| compound | method | remark | total dielectric constant (electronic + ionic) |
|---|---|---|---|
| GeC glass (atomic ratio Ge:C = 56:44, mass density 2.487 g cm⁻³) | ML-DFT (r2SCAN) | a learned potential made the glass | 17.0 |
| AgSbP glass (atomic ratio Ag:Sb:P = 83:11:6) | ML-DFT (r2SCAN) | a learned potential made the glass | 20.4 |
| Zn–Te–O glass (32.2 at.% Zn, 11.9 at.% Te and 55.9 at.% O) | ML-DFT (r2SCAN) | a learned potential made the glass | 14.8 |
| amorphous Ga62Mo29Si9 oxynitride with 18% N | ML-DFT (r2SCAN) | a learned potential made the glass | 12.2 |
| In–Mg–Zn–O glass (27.2 at.% In, 8.2 at.% Mg, 7.8 at.% Zn and 56.8 at.% O) | ML-DFT (r2SCAN) | a learned potential made the glass | 14.5 |
| Sn–Mg–Hf–In–O glass (16.1 at.% Sn, 8.1 at.% Mg, 8.4 at.% Hf, 4 at.% In and 63.3 at.% O) | ML-DFT (r2SCAN) | a learned potential made the glass | 15.2 |
| Zr–Al–Hf–O–N glass (28.8 at.% Zr, 6.7 at.% Al, 3.9 at.% Hf, 30.3 at.% O and 30.3 at.% N) | ML-DFT (r2SCAN) | a learned potential made the glass | 26.1 |
| W–La–O glass (20.7 at.% W, 6.9 at.% La and 72.4 at.% O) | ML-DFT (r2SCAN) | a learned potential made the glass | 11.8 |
| amorphous Hf45Zr39Ti16 oxide | ML-DFT (r2SCAN) | a learned potential made the glass | 22.2 |
| La–Ta–Zr–O–N glass (20.4 at.% La, 10.2 at.% Ta, 5.8 at.% Zr, 55.3 at.% O and 8.3 at.% N) | ML-DFT (r2SCAN) | a learned potential made the glass | 24.0 |
| GeAsTe glass (atomic ratio Ge:As:Te = 19:42:39) | ML-DFT (r2SCAN) | a learned potential made the glass | 20.3 |
| Si–B–La–O glass (24.9 at.% Si, 8.1 at.% B, 2.1 at.% La and 65 at.% O) | ML-DFT (r2SCAN) | a learned potential made the glass | 4.54 |